Neural-network predictions for materials that may not exist

Formula, Method, Remark, Work of separation [J/m²]
Tl(0001) bonded to LiCl(110), ML-r2SCAN+rVV10, this method failed a lab check, 0.28
K(110) bonded to BaWO4(101), ML-r2SCAN+rVV10, this method failed a lab check, 0.34
Sb(0001) bonded to NaF(110), ML-r2SCAN+rVV10, this method failed a lab check, 0.24
K(110) bonded to V-terminated SrVO3(001), ML-r2SCAN+rVV10, this method failed a lab check, 1.30